Crystal	Space group	Functional	Result
InCl3	C2/m	ML-r2SCAN+rVV10	m*_DOS,h 7.4 m_e
BaCu2In9	P6/mmm	ML-r²SCAN	average elastic wave velocity vm 1.37 km s⁻¹
Ga2ZnSiAs4	#121	ML-r2SCAN shifted to the HSE06 gap	n∞ 3.24
tetragonal Ni3P(100) on top of orthorhombic SrZrO3(001)	-	ML-r2SCAN+rVV10	interface dipole 1.30 eV